Learned estimates of DFT results for materials that may not exist:

Q: What does ML-r²SCAN with HSE06's shift give for glassy In0.69W0.16Ge0.15O1.815 (remark: a learned potential made the glass; this method failed a lab check)?
A: The estimated Tauc optical gap is 3.3 eV.

Q: What does ML-r²SCAN with HSE06's shift give for glassy calcium silicon aluminum oxynitride (Si/(Ca+Si+Al) = 0.38, Al/(Ca+Si+Al) = 0.15, N/(N+O) = 0.43) (remark: a learned potential made the glass; this method failed a lab check)?
A: The estimated Tauc optical gap is 4.5 eV.

Q: What does ML-r²SCAN with HSE06's shift give for glassy In0.39Ga0.07Sb0.1S0.44 (remark: a learned potential made the glass; this method failed a lab check)?
A: The estimated Tauc optical gap is 0.7 eV.

Q: What does ML-r²SCAN with HSE06's shift give for glassy Hf0.58Sc0.22Si0.11Zr0.09O1.89 (remark: a learned potential made the glass; this method failed a lab check)?
A: The estimated Tauc optical gap is 5.5 eV.

Q: What does ML-r²SCAN with HSE06's shift give for glassy Y0.59Zr0.29Si0.12O1.705 (remark: a learned potential made the glass; this method failed a lab check)?
A: The estimated Tauc optical gap is 5.4 eV.

Q: What does ML-r²SCAN with HSE06's shift give for glassy Hf0.41Li0.37Ti0.22O1.445 (remark: a learned potential made the glass; this method failed a lab check)?
A: The estimated Tauc optical gap is 4.4 eV.

Q: What does ML-r²SCAN with HSE06's shift give for glassy Nb0.9Ti0.1O2.45 (remark: a learned potential made the glass; this method failed a lab check)?
A: The estimated Tauc optical gap is 4.1 eV.

Q: What does ML-r²SCAN with HSE06's shift give for glassy Zr0.6Y0.27Hf0.13O1.865 (remark: a learned potential made the glass; this method failed a lab check)?
A: The estimated Tauc optical gap is 5.2 eV.

Task: estimate the ML-r²SCAN with HSE06's shift result for amorphous Si42B32La26 oxide (remark: a learned potential made the glass; this method failed a lab check).
Answer: estimated Tauc optical gap 6.6 eV

Task: estimate the ML-r²SCAN with HSE06's shift result for glassy Ga0.12Ge0.2Te0.68 (remark: a learned potential made the glass; this method failed a lab check).
Answer: estimated Tauc optical gap 0.6 eV

Task: estimate the ML-r²SCAN with HSE06's shift result for glassy Si0.4Al0.3Zr0.3O1.85 (remark: a learned potential made the glass; this method failed a lab check).
Answer: estimated Tauc optical gap 5.6 eV

Task: estimate the ML-r²SCAN with HSE06's shift result for glassy Mg0.46Sn0.44Si0.1O1.54 (remark: a learned potential made the glass; this method failed a lab check).
Answer: estimated Tauc optical gap 3.2 eV

Task: estimate the ML-r²SCAN with HSE06's shift result for amorphous Si63La28Ba9 oxynitride with 38% N (remark: a learned potential made the glass; this method failed a lab check).
Answer: estimated Tauc optical gap 4.5 eV

Q: What does ML-r²SCAN with HSE06's shift give for amorphous Hf72Lu15Al9Ta4 oxide (remark: a learned potential made the glass; this method failed a lab check)?
A: The estimated Tauc optical gap is 5.3 eV.

Q: What does ML-r²SCAN with HSE06's shift give for glassy In0.47Ge0.24Se0.29 (remark: a learned potential made the glass; this method failed a lab check)?
A: The estimated Tauc optical gap is 0.3 eV.

Task: estimate the ML-r²SCAN with HSE06's shift result for glassy Hf0.54Zr0.36Al0.1O1.95 (remark: a learned potential made the glass; this method failed a lab check).
Answer: estimated Tauc optical gap 5.3 eV

Task: estimate the ML-r²SCAN with HSE06's shift result for glassy Al0.55Ta0.33Si0.12O1.89 (remark: a learned potential made the glass; this method failed a lab check).
Answer: estimated Tauc optical gap 5.0 eV

Q: What does ML-r²SCAN with HSE06's shift give for amorphous Ta58As33Zr9 oxide (remark: a learned potential made the glass; this method failed a lab check)?
A: The estimated Tauc optical gap is 4.7 eV.

Task: estimate the ML-r²SCAN with HSE06's shift result for glassy Hf0.47Zr0.32Sr0.21O1.79 (remark: a learned potential made the glass; this method failed a lab check).
Answer: estimated Tauc optical gap 5.4 eV

Q: What does ML-r²SCAN with HSE06's shift give for glassy Sb0.31Te0.46S0.23 (remark: a learned potential made the glass; this method failed a lab check)?
A: The estimated Tauc optical gap is 0.8 eV.

Q: What does ML-r²SCAN with HSE06's shift give for amorphous As38Si33Bi29 (remark: a learned potential made the glass; this method failed a lab check)?
A: The estimated Tauc optical gap is 0.8 eV.

Q: What does ML-r²SCAN with HSE06's shift give for amorphous La72Si28 oxide (remark: a learned potential made the glass; this method failed a lab check)?
A: The estimated Tauc optical gap is 5.5 eV.

Task: estimate the ML-r²SCAN with HSE06's shift result for glassy Zr0.39La0.35Ti0.26O1.825 (remark: a learned potential made the glass; this method failed a lab check).
Answer: estimated Tauc optical gap 4.6 eV

Task: estimate the ML-r²SCAN with HSE06's shift result for glassy As0.32Te0.4Se0.28 (remark: a learned potential made the glass; this method failed a lab check).
Answer: estimated Tauc optical gap 0.9 eV